Surrogate-model predictions

Calculations on the V<sub>Si</sub>–Ta<sub>Si</sub> complex in 4H-SiC (space group No. 186) with ML-predicted HSE yield a binding energy (positive if they attract) (Fermi level at the valence band's top) of 0.25 eV.